Surrogate-model predictions

estimated HSE06 predicts that arsenic in place of one silicon atom paired with a B_Si substitution in Si-I has a binding energy (positive if they attract) (Fermi level at the valence band's top) of 0.37 eV.

estimated HSE06 predicts that the 1NN complex of the N-on-O substitution with the C-on-O substitution in cuprite Cu2O (remark: shallow levels aren't counted) has a location of ε(-1/-2) above the valence band edge of 1.57 eV.